# Predictions of a model fitted to DFT for known or invented materials (not simulated directly)

Calculations on amorphous SiO2/HfO2 with an oxide layer of 50% B and 50% Ra with ML-r²SCAN (remark: a learned potential made the glass; this method failed a lab check; the HfO2 is largely crystalline) yield a threshold shift of -0.931 V.
Calculations on the (13-3) surface of HgZn2Se3 (Cc) with ML-r²SCAN yield a surface energy of 0.34 J/m².
With ML-r²SCAN, we obtain for Sc5Ni4Co (P4/mmm, no. 123) a formation energy of -0.43 eV per atom.
Calculations on Ba3Ra3Ta2Mn2Nb2O18 (P-3m1) with ML-HSE06+D3 yield an estimated band gap of 3.19 eV.
Calculations on a (021) slab of KMn3O6 (Cm, no. 8) with ML-r2SCAN+U yield a surface energy of 0.63 J/m².
Calculations on CsSc3Sb2Te2 (R3m, no. 160) with ML-HSE06+D3 yield an estimated band gap of 0.21 eV.
Calculations on amorphous Si25.3Mg17.6O34.8N22.3 with ML-r²SCAN (remark: a learned potential made the glass) yield a static dielectric constant of 8.4.
Calculations on monolayer SnSe2 on Ta(111) with ML-r2SCAN+rVV10 yield a unrelaxed work of separation of 7.43 J/m².
With ML-r2SCAN+rVV10 with HSE06 band edges, we obtain for tetragonal CsAuCl3(112) contacted by B32 LiGa(100) (remark: this method failed a lab check) an electron barrier of 0.00 eV.
With ML-r2SCAN+rVV10 with HSE06 band edges, we obtain for Ga(010)/ML PdSe2 (remark: this method failed a lab check) an electron barrier of 0.93 eV.
With ML-r²SCAN, we obtain for a neutral sulfur vacancy in Na2Rh2US6 (C2/m, no. 12) (S-rich limit) a formation energy of 2.49 eV.
Calculations on Gd migration by the vacancy mechanism in Gd2Ru2O7 (Fd-3m) (charge: 3, path: the easiest) with ML-r2SCAN on a learned potential's paths yield a migration barrier of 2.53 eV.
Calculations on La2Ir3AuSi4 (P-4m2) with ML-r²SCAN yield a formation energy of -0.96 eV per atom.
With ML-r²SCAN, we obtain for CaLa3Au2 (Pmc21, no. 26) a formation energy of -0.63 eV per atom.
Calculations on TmZrPtAgSn2 (R3m, no. 160) with ML-r2SCAN+rVV10 (remark: 4f levels left out) yield an estimated band gap of 0.47 eV.
With ML-r2SCAN+U and HSE06, we obtain for Sc2ZrVO6 (P21, no. 4) an electronic permittivity of 4.72.
With ML-r2SCAN+rVV10, we obtain for silver(I) bromide (AgBr) (P4/nmm, no. 129) an electron effective mass of 0.262 electron masses.
Calculations on C2/m GaTe(20-1) on P2/c ScNbO4(010) with ML-r2SCAN+rVV10 with HSE06 band edges yield a valence offset (film less substrate) of 2.85 eV.
Calculations on the MgSe–GaAsSb (Sb fraction 0.5) heterointerface on a (110) InP substrate with ML-HSE06 + SOC (remark: this method failed a lab check) yield a hole barrier from the first layer into the second of -2.27 eV.
Calculations on Ba8In8O19 (Cm, no. 8) with ML-HSE06 yield an estimated band gap of 2.57 eV.
With an ML model of a learned potential, we obtain for amorphous La72Si28 oxide a density of 5.39 g/cm³.
With ML-HSE06, we obtain for a boron interstitial in uranyl metaborate (UB2O6) (C2/c, no. 15) (remark: further charges may be stable) a transition level above valence band (+1/0) of 2.97 eV.
With ML-r2SCAN+U, we obtain for Ba2V2F11 (P32) (at 300 K) an isotopically pure lattice thermal conductivity of 0.90 W/(m K).
Calculations on cubic ScNiSb(110) contacted by hexagonal YSi2(11-20) with ML-r2SCAN+rVV10 with HSE06 band edges (remark: this method failed a lab check) yield an electron barrier of 0.23 eV.